## Ca2ZnO3 (P-3m1), neutral Va_O, O-rich regime
ML-r2SCAN results
formation energy: 5.62 eV

## K2Mg3Cl8 (C2/m), neutral Va_Cl, Cl-rich regime
ML-r2SCAN+rVV10 results
formation energy: 4.81 eV

## InGeO3 (C2/c), neutral Va_O, O-rich regime
ML-r2SCAN results
formation energy: 3.19 eV

## La3MgSnS3 (Cc), neutral Va_Mg, Mg-rich regime
ML-r2SCAN results
formation energy: 0.77 eV

## SnLaSe (P4/nmm), neutral Va_La, La-rich regime
ML-r2SCAN+rVV10 results
formation energy: 5.67 eV

## Y4Al3SiAu9 (P-1), neutral Va_Au, Au-rich regime
ML-r2SCAN results
formation energy: 1.28 eV

## Sc2MgN (R-3m), neutral Va_Sc, Sc-rich regime
ML-r2SCAN results
formation energy: 3.07 eV

## Sr2YAg5S6 (C2/m), neutral Va_Y, Y-rich regime
ML-r2SCAN results
formation energy: 8.34 eV

## Ru3PdS8 (Immm), neutral Va_Ru, Ru-rich regime
ML-r2SCAN results
formation energy: 2.44 eV

## NbSe (P-6m2), neutral Nb vacancy, Nb-rich
ML-r2SCAN results
formation energy: -0.25 eV

## Sr3Rh3TaSi2O14 (P321), neutral O vacancy, O-rich
ML-r2SCAN results
formation energy: 3.47 eV

## Ga20As3P9Se12 (Pmm2), neutral Ga vacancy, Ga-rich
ML-r2SCAN results
formation energy: 2.73 eV

## AgCd2GaTe4 (I-42m), neutral Va_Te, Te-rich regime
ML-r2SCAN+rVV10 results
formation energy: 2.51 eV

## copper germanate (R-3), neutral Va_O, O-rich regime
ML-r2SCAN+U results
formation energy: 3.50 eV

## NaLiPbSnBi6 (P3m1), neutral Bi vacancy, Bi-rich
ML-r2SCAN+rVV10 results
formation energy: 0.71 eV

## Zn20Se7 (Pmmm), neutral Va_Zn, Zn-rich regime
ML-r2SCAN results
formation energy: -0.39 eV

## NiAu3Ga (P21/m), neutral Ga vacancy, Ga-rich
ML-r2SCAN results
formation energy: 1.06 eV

## La2PuSi5Ir3Os2 (Immm), neutral Va_Ir, Ir-rich regime
ML-r2SCAN results
formation energy: 2.52 eV

## CuAl6 (Cmcm), neutral Va_Al, Al-rich regime
ML-r2SCAN results
formation energy: 0.27 eV

## Sr4Sc4GaB7O22 (P1), neutral Va_Sc, Sc-rich regime
ML-r2SCAN results
formation energy: 14.23 eV

## CdSr3Ga2Nb2O12 (Ibam), neutral Va_O, O-rich regime
ML-r2SCAN results
formation energy: 5.08 eV

## Tm3NbN4 (Pm-3m), neutral Va_N, N-rich regime
ML-r2SCAN results
formation energy: 3.59 eV

## ordered CaHf0.8Zr0.2O3 (R3c), neutral Va_O, O-rich regime
ML-r2SCAN results
formation energy: 6.98 eV

## EuZrNi2O7 (C2), neutral Va_O, O-rich regime
ML-r2SCAN results
formation energy: 1.13 eV

## U3Ni3Sb4 (I-43d), neutral Va_Ni, Ni-rich regime
ML-r2SCAN results
formation energy: 0.87 eV

## NbPd3 (I4/mmm), neutral Va_Pd, Pd-rich regime
ML-LDA results
formation energy: 2.11 eV

## Sc5V2 (C2/c), neutral Sc vacancy, Sc-rich
ML-r2SCAN results
formation energy: 1.99 eV

## Ra2Zn2As2O (P6_3/mmc), neutral Va_Zn, Zn-rich regime
ML-r2SCAN results
formation energy: 2.09 eV

## Nb2Rh4Cu3 (C2/m), neutral Va_Cu, Cu-rich regime
ML-r2SCAN results
formation energy: 1.39 eV

## IGa2 (Fm-3m), neutral Ga vacancy, Ga-rich
ML-r2SCAN results
formation energy: -0.23 eV

## CuGaSeN (I212121), neutral Cu vacancy, Cu-rich
ML-r2SCAN results
formation energy: 1.24 eV

## H12C25S3N16 (P2_1/c), neutral Va_H, H-rich regime
ML-r2SCAN results
formation energy: 1.75 eV